Estimates, from a fitted model

Yb2BaBO5 exhibits an ML-estimated shear modulus of 51 GPa. KCdBr3 (potassium cadmium bromide) exhibits an ML-estimated shear modulus of 8.5 GPa. Nd0.1Al3CuAs1.9Se2 exhibits an ML-estimated shear modulus of 31.9 GPa. Tb2Te3 (terbium telluride) (space group #229) exhibits an ML-estimated shear modulus of 29.0 GPa. PtC (platinum carbide) exhibits an ML-estimated shear modulus of 85 GPa. La3Co5F24 exhibits an ML-estimated shear modulus of 12.4 GPa.